Re5In7 in I4mm by ML-r2SCAN => F_vib(200 K) -6.0 meV atom⁻¹
Cr12HfMo3Nb2 in F-43m by ML-r2SCAN => cohesion energy calculated with SO coupling 4.10 eV per atom
V22Fe2Co15Si21Mo18 in Cmcm by ML-r2SCAN => single-crystal elastic constant C44 131.2 GPa
AlGa3La in Pm-3m by ML-r2SCAN => reflectivity at 450 nm 67.6 %
Ca2Pd4SnZn3 in P-4m2 by ML-r2SCAN => luminous transmittance of a 10 nm thick film 38.9 %
Ir2O21Rb8Re2Th2 in P1, temperature: 300 K by ML-r2SCAN => median relaxation time τ of the heat carriers 6.6 ps
CaCuSr in P-4m2 by ML-r2SCAN => lowest plasma frequency ω_p 3.07 eV
Ir27Mn3Sn3TaW6 in C2 by ML-r2SCAN => imaginary dielectric function ε_2 (interband only) at 1.5 eV 38.4
CoNb2Pb2S5 in P6_3/mmc by ML-r2SCAN => bulk modulus 71 GPa
Ca4Er in C2/m by ML-r2SCAN => Poisson's ratio σ 0.278
AgCuPt2SbSi2 in P1 by ML-r2SCAN => DOS(E_F) 0.255 per eV per atom
AuIr2MnNb2Ni2 in P-4m2 by ML-r2SCAN => D_calc 13.5 g/cm^3
Au3Bi2Cu2RhSb4 in P-3m1 by ML-r2SCAN => imaginary dielectric function ε_2 (interband only) at 5 eV 5.71
LaTaO4 in P21/c by ML-r2SCAN => largest phonon band gap 30 cm^-1
K2AuTaS4 in Fddd by ML-HSE06 => predicted band gap including spin-orbit coupling 2.89 eV
Ca3O8Ta2 in C2/c by ML-r2SCAN => single-crystal elastic constant C33 179 GPa
IrNi3Pt2Si4 in P-4m2 by ML-r2SCAN => predicted band gap including spin-orbit coupling 0.00 eV
AlSe2 in P-1 by ML-r2SCAN+rVV10 => predicted dE_g^dir/d ln V 0.13 eV
Ba2BeP6Si in I-42d by ML-r2SCAN+rVV10 and r2SCAN => maximum longitudinal piezoelectric strain coefficient 3.8 pC/N
ordered Ca0.25Sr0.75Zr0.5Ti0.5O3 in R3m by ML-r2SCAN => E_g (r2SCAN, no SOC) 2.91 eV
Ag3Se4Si in Pmn2_1 by ML-r2SCAN+rVV10 => single-crystal elastic constant C11 68 GPa
Zr4CuSn9GeTe6 in Cmm2 by ML-r2SCAN => DOS(E_F) 0.241 per eV per atom
C8H16Cl2O2Te in C2/c by ML-r2SCAN+rVV10 => energy separation between the two highest valence bands 0.001 eV
MgO20Ti11 in Cm by ML-r2SCAN+U => band gap pressure coefficient -19 meV/GPa
Si2SnRuO8 in Cc, at 300 K by ML-r2SCAN => lattice component of thermal diffusivity 5.0 mm²/s
Sr4P2O(101)/InP(110) heterojunction by ML-r2SCAN+rVV10 with HSE06 band edges => CBO (film relative to the substrate) 0.76 eV
RaY2O4 in Fd-3m, at 300 K by ML-r2SCAN => median relaxation time τ of the heat carriers 24.0 ps
AuFe2W in F-43m by ML-r2SCAN+rVV10 => maximum atomic magnetic moment μ_max 2.83 μB
PdPrSn in P6_3/mmc by ML-r2SCAN => bare intraband plasma frequency ħω_p 4.19 eV
C4H6AgN3 in Pna2_1 by ML-r2SCAN+rVV10 shifted to the HSE06 gap => direct absorption edge (α = 10 μm⁻¹) 5.43 eV
Au2CuFeGa2InLa2 in Pm by ML-r2SCAN => bare intraband plasma frequency ħω_p 2.61 eV
Rb2Ra2Pa2TiGe4O18 in Cc by ML-r2SCAN => predicted dE_g^dir/d ln V -2.39 eV